Surrogate-model predictions for known or invented materials:

We ran ML-r2SCAN+rVV10 on R-3m PtCoO2(0001) on P63/mmc Ti3Al(0001) (remark: this method failed a lab check) and found that its work of separation (WoS) is 6.96 J m⁻².